Crystal & Symmetry & Theory & Width of the hyperbolic region [eV] \\
\hline
Nb$_{4}$GaCo$_{2}$Ge & P2$_{1}$/m & ML-r2SCAN & 0.000 \\
LaPd$_{4}$Bi$_{3}$ & P4/mmm & ML-r2SCAN & 0.000 \\